Machine-learning estimates, not calculations

We ran ML-HSE06 on Mn on B's site next to interstitial C in hexagonal BN (remark: shallow levels aren't counted) and found that its transition level below conduction band (+2/+1) is 5.13 eV. When Na in place of one Al atom paired with a Nb atom occupying an Al site in alpha-Al2O3 (R-3c) is calculated with ML-estimated HSE06 (remark: shallow levels aren't counted), the transition level below conduction band (+1/0) is 7.36 eV. We ran surrogate HSE06 on a missing N atom paired with a Li interstitial in β-Si3N4 (P63/m) (remark: shallow levels aren't counted) and found that its 0/-1 transition level relative to the CBM (downward) is 1.89 eV. We ran ML-HSE06 on Pd substituting for C and the Ti-on-Si substitution side by side in 4H-SiC (remark: shallow levels aren't counted) and found that its transition level below conduction band (+2/+1) is 2.68 eV.